Estimates from a network trained on simulations for possibly hypothetical materials.

With ML-r2SCAN meta-GGA, we obtain for Br1 La1 Mo1 O4 (C2/m) a predicted band-gap deformation potential dE_g/d ln V of 0.14 eV.